Values estimated by a neural network.

[ML-HSE06+SOC] interface of In0.25Al0.0625Ga0.6875P with Ge0.3125Si0.6875, pseudomorphic on In0.625Al0.3125Ga0.0625P(001) (remark: this method failed a lab check): barrier height for holes going from In0.25Al0.0625Ga0.6875P to Si0.6875Ge0.3125 = -0.43 eV
[ML-r2SCAN+rVV10] CoPt(001) [P4/mmm] on a NaBr(110) [Fm-3m] substrate, coincidence cell 2 (remark: this method failed a lab check): interfacial work of separation = 0.67 J m⁻²
[ML-r2SCAN and r2SCAN+rVV10] AgH6TeO6Cl (R-3): static dielectric constant ε0 = 6.9
[ML-r2SCAN] K3La2YO6 (C2/m, monoclinic): lattice contribution to the thermal conductivity at 300 K (directional average, single isotope per element, r2SCAN + BTE) = 3.5 W/m·K
[ML-r2SCAN] Y3Fe3SnPdRh9 (P63/mmc, hexagonal): enthalpy of formation = -0.51 eV atom⁻¹
[ML-HSE06] CdMoN2 (P63/mmc, hexagonal), (10-10) slab, from the bulk band edges: valence band maximum below the vacuum level = 4.08 eV
[ML-r2SCAN] Nb3In on GaSb(110): γ_int = 0.59 J m⁻²
[ML-r2SCAN] BaFeCuSi (P-6m2, hexagonal): enthalpy of formation = -0.16 eV atom⁻¹